| Compound | Symmetry | Theory | Plasma frequency [eV] |
|---|---|---|---|
| Cd3Sc | Cmcm | ML-r2SCAN meta-GGA | 4.48 |
| SnGaYCa | Cmc21 | ML-r2SCAN meta-GGA | 2.49 |
| Bi2Ni5Ta | Imm2 | ML-r2SCAN meta-GGA | 2.99 |
| Zr4Fe6Ni7Rh | P-62m | ML-r2SCAN meta-GGA | 2.47 |